Estimated by a model fitted to DFT

[ML-r2SCAN] litharge-type SnO, I substituting O and migrating via a O vacancy in the +1 charge state: migration energy = 2.2 eV
[ML-estimated r²SCAN] beryllia (space group P6₃mc), interstitial vanadium diffusion, wurtzite, 2+ charge state: migration barrier = 1.7 eV
[estimated r2SCAN] BN, Nb(i)^+1, hexagonal: rate-limiting migration barrier = 0.34 eV
[estimated HSE06] HfO2 (space group Pca21), 0 state of Fe_i, polar orthorhombic: migration barrier = 1.58 eV
[estimated HSE06] bixbyite Sc2O3, Mn(i)^+2: diffusion barrier = 1.14 eV
[surrogate r2SCAN] GeO2 (space group P42/mnm), beryllium hopping via vacancies, rutile, on Ge's site, paired with a vacancy of Ge, charge -6: diffusion barrier = 2.25 eV
[ML-predicted HSE06] Cu2O (space group Pn-3m), gold migration by the interstitial mechanism, cuprite, charge -1: migration barrier = 0.5 eV
[ML-HSE06] Y3Al5O12, +5 state of interstitial Sb, garnet: diffusion barrier = 2.11 eV
[surrogate r2SCAN] LaAlO3, +2 state of Ge on interstitial sites, rhombohedral: migration barrier = 1.39 eV
[estimated r2SCAN] rhombohedral YOF, +3 state of As atom at an interstitial site: migration barrier = 1.73 eV
[ML-predicted HSE06] wurtzite GaN, Ta_Ga–V_Ga pair, q = -1: long-range migration barrier = 2.65 eV
[surrogate HSE06] In2O3 (space group Ia-3), W_In bound to a nearest-neighbour In vacancy, q = 0, bixbyite: activation energy for migration = 3.34 eV
[surrogate r2SCAN] NiSi2 (space group Fm-3m), mobile interstitial H, fluorite-type: rate-limiting migration barrier = 0.41 eV
[surrogate r2SCAN] TiC (space group Fm-3m), vacancy-mediated tellurium diffusion, rock-salt, on Ti's site, paired with a vacancy of Ti: rate-limiting migration barrier = 5.23 eV
[ML-HSE06] ZnSe (space group F-43m), I atom at an interstitial site, q = +1, zinc-blende: migration energy = 0.71 eV
[ML-r2SCAN] TaN, I_N bound to a nearest-neighbour N vacancy, WC-type: migration energy = 4.54 eV
[ML-HSE06] GaP, mobile interstitial Ta [+2], zinc-blende: migration barrier = 1.75 eV
[estimated r2SCAN] HfSiO4 (space group I41/amd), C atom at an interstitial site in the 0 charge state, zircon-type: migration energy = 1.86 eV
[surrogate r2SCAN] Si, +1 state of mobile interstitial Cr, diamond-cubic: kinetic barrier to long-range diffusion = 0.73 eV
[ML-predicted HSE06] BAs (space group F-43m), Ta on interstitial sites in the +3 charge state, zinc-blende: migration enthalpy = 2.56 eV
[surrogate r2SCAN] ZnS (space group F-43m), Co on interstitial sites [+1], zinc-blende: migration enthalpy = 0.62 eV
[ML-r2SCAN] YF3, Ge on interstitial sites carrying total charge +2, orthorhombic: kinetic barrier to long-range diffusion = 1.38 eV
[estimated r2SCAN] ZrO2, Ti on interstitial sites, q = 0, monoclinic: migration barrier = 2.52 eV
[estimated HSE06] Ge (space group Fd-3m), interstitial Ti atoms in charge state 0, diamond-cubic: diffusion barrier = 1.27 eV
[ML-r2SCAN] diamond, Lu_C bound to a nearest-neighbour C vacancy [0]: migration barrier = 9.98 eV
[estimated r2SCAN] CdTe (space group F-43m), P atom at an interstitial site with charge +5, zinc-blende: long-range migration barrier = 1.78 eV
[surrogate r2SCAN] TiO2 (space group I41/amd), migration of interstitial hydrogen, anatase, charge -1: energy barrier for diffusion (excluding formation) = 0.79 eV
[surrogate r2SCAN] TaC (space group Fm-3m), fluorine hopping via vacancies, rock-salt, on Ta's site, paired with a vacancy of Ta: migration energy = 4.65 eV
[estimated HSE06] Hf0.5Zr0.5O2 in hafnia's polar orthorhombic form, with Hf and Zr in alternate (001) planes, interstitial Si atoms with charge +2: migration barrier = 1.78 eV
[surrogate HSE06] zircon, ZrSiO4, interstitially diffusing Cu carrying total charge 0: migration barrier = 0.16 eV
[surrogate r2SCAN] GaAs (space group F-43m), interstitial W atoms, q = +4, zinc-blende: migration barrier = 1.84 eV
[estimated r2SCAN] Al2O3 (space group C2/m), substitutional C on the Al sublattice diffusing with a Al vacancy in charge state -2, θ-phase: migration barrier = 2.97 eV